Estimates, from a fitted model

# ML-estimated forbidden gap [electronvolts]; ML-estimated thermal conductivity [W m⁻¹ K⁻¹]; ML-estimated shear modulus [GPa]; ML-estimated Debye temperature [K]; ML-estimated ΔH_f [eV/atom]
Lu0.4Ho0.6VO4: 3.7 6.5 54 411 -3.16
Zn0.96Hg0.04Te: 2.0 4.97 22.9 219 -0.57
Ga2Cu0.9Ag0.1S3.5: 2.4 2.81 31.9 323 -0.81
Ga3.2Al0.8GePb4S12: 2.3 0.72 18.6 221 -0.74
P-31c BiCrTe0.97W0.03O6: 2.3 3.46 67 404 -1.60
Ba2CoK2(SO)2: 1.9 1.26 20.8 225 -1.94
Ce0.45Tb0.55S1.925: 1.6 1.40 40.0 305 -2.08
Na3P0.9Ga0.1: 1.3 1.60 13.7 331 -0.45